These calculated values have been blurred a little, so none is exact

* low quartz (SiO2), C_O–Ga_Si pair: approximate HSE06 hybrid DFT (remark: C_O–Ga_Si(+3) can rearrange into a lower defect; C_O–Ga_Si(+3) may not be converged; C_O–Ga_Si(+1) has rearranged away from the named sites; C_O–Ga_Si can rearrange into a lower defect; the host may rearrange around C_O–Ga_Si(+3)) E(3+/1+) - E_VBM 2.13 eV
* molybdenite (MoS2) [No. 194], Cl_S–Ti_Mo pair: approximate HSE06 hybrid DFT E(0/1-) - E_VBM 0.15 eV
* monoclinic HfO2 [No. 14], N_O–Ta_Hf pair: approximate HSE06 hybrid DFT E(1-/2-) - E_VBM 5.44 eV
* hexagonal La2O3 [P-3m1], Ge on La's site next to Zr on La's site: approximate HSE06 hybrid DFT (remark: Ge_La–Zr_La(0) has rearranged away from the named sites; the host may rearrange around Ge_La–Zr_La(0)) E(2+/0) - E_VBM 3.82 eV
* monoclinic HfZrO4 [No. 7], Si_Hf–Vac_O pair, an ordered alloy: approximate HSE06 hybrid DFT E(1-/2-) - E_VBM 4.5 eV
* wurtzite GaN [P63mc], B on Ga's site next to a vacancy of Ga: approximate HSE06 hybrid DFT (remark: B_Ga–v_Ga(+2) can rearrange into a lower defect; the host may rearrange around B_Ga–v_Ga(+2); B_Ga–v_Ga can rearrange into a lower defect) E(2+/1+) - E_VBM 0.71 eV
* MgO [Fm-3m], N on O's site next to Ti on Mg's site: approximate HSE06 hybrid DFT E(0/1-) - E_VBM 5.77 eV
* h-BN, O_N–Vac_N pair: approximate HSE06 hybrid DFT (remark: O_N–v_N(+1) has rearranged away from the named sites; O_N–v_N can rearrange into a lower defect) E(2+/1+) - E_VBM 2.37 eV
* 4H-SiC [P63mc], P on Si's site next to interstitial C: approximate HSE06 hybrid DFT E(3+/2+) - E_VBM -0.24 eV
* wurtzite AlN, B_Al–Ge_Al pair: approximate HSE06 hybrid DFT E(1+/1-) - E_VBM 4.32 eV
* c-Si, Ge_Si–Zn_Si pair: approximate HSE06 hybrid DFT E(0/1-) - E_VBM 0.05 eV
* monoclinic ZrO2 [No. 14], Al_Zr–N_O pair: approximate HSE06 hybrid DFT (remark: the host may rearrange around Al_Zr–N_O(0)) E(0/2-) - E_VBM 2.33 eV